Output of a DFT surrogate for materials that may not exist (not simulated directly):

ML-r²SCAN with hybrid band edges run on GaN–a-Si0.7Al0.3N1.23 interface (remark: a learned potential made the glass; this method failed a lab check) finished: conduction band offset (insulator relative to the semiconductor) = 1.80 eV
ML-r²SCAN with hybrid band edges run on GaN–a-Be2Nb2O7 interface (remark: a learned potential made the glass; this method failed a lab check) finished: conduction band offset (insulator relative to the semiconductor) = 1.06 eV